Surrogate-model predictions

| Crystal | Space group | System | Method | Remark | Result |
|---|---|---|---|---|---|
| α-quartz SiO2 | - | substitutional lutetium on the silicon sublattice next to interstitial lithium | ML-HSE06 | shallow levels aren't counted | transition level above valence band (0/-2) 7.43 eV |
| cubic Y2O3 | - | single N interstitial directly beside the As_O substitutional defect | surrogate HSE06 | shallow levels aren't counted | -1/-2 charge-state transition energy above the VBM 3.62 eV |
| zinc-blende GaAs | F-43m | substitutional Na on the Ga site next to S at a site normally held by As | ML-predicted HSE06 | shallow levels aren't counted | 0/-1 level relative to the VBM 0.07 eV |
| C-type Sc2O3 | - | Si substituting for Sc as a nearest neighbour of Ti at a site normally held by Sc | ML-estimated HSE06 | shallow levels aren't counted | location of ε(-1/-2) above the valence band edge 5.16 eV |
| 4H-SiC | - | nearest-neighbor pair of scandium substituting for silicon and antimony in place of one carbon atom | estimated HSE06 | shallow levels aren't counted | transition level above valence band (+3/+2) 0.02 eV |
| monoclinic HfO2 | - | Ti_Hf-Ni_i complex | estimated HSE06 | shallow levels aren't counted | position of the +2/+1 level above the VBM 2.28 eV |
| corundum (Al2O3) | - | complex of La in place of one Al atom and a Cu_i interstitial | ML-predicted HSE06 | shallow levels aren't counted | transition level above valence band (+1/-1) 7.01 eV |
| monoclinic ZrO2 | - | complex of B replacing a Zr atom and a W atom occupying a Zr site | ML-estimated HSE06 | shallow levels aren't counted | energy of the 0/-1 transition above the valence band top 3.84 eV |
| β-Ga2O3 | C2/m | Na_i defect next to Li substituting for Ga | ML-HSE06 | shallow levels aren't counted | +2/+1 level, VBM-referenced 0.61 eV |
| zinc-blende ZnS | - | nearest-neighbor pair of interstitial O and Na replacing a Zn atom | ML-estimated HSE06 | shallow levels aren't counted | E(+1/0) − E_VBM 0.05 eV |
| rhombohedral LaAlO3 | R-3c | As_O-Fe_i complex | surrogate HSE06 | shallow levels aren't counted | ε(+1/0) above the valence band maximum 2.71 eV |
| β-Si3N4 | - | Ti_Si-N_i pair | estimated HSE06 | shallow levels aren't counted | +1/0 charge-state transition energy above the VBM 1.32 eV |
| wurtzite GaN | - | V_Ga-Li_i complex | surrogate HSE06 | shallow levels aren't counted | transition level above valence band (0/-1) 1.05 eV |
| diamond cubic Si | - | Te on Si's site next to interstitial Fe | estimated HSE06 | shallow levels aren't counted | +1/0 charge-state transition energy above the VBM 0.89 eV |
| CaF2 | Fm-3m | oxygen atom at an interstitial site beside interstitial nickel | estimated HSE06 | shallow levels aren't counted | transition level above valence band (-1/-2) 6.34 eV |
| tetragonal SrTiO3 | - | Re on Ti's site next to Ti on O's site | surrogate HSE06 | shallow levels aren't counted | +6/+5 charge-state transition energy above the VBM 2.07 eV |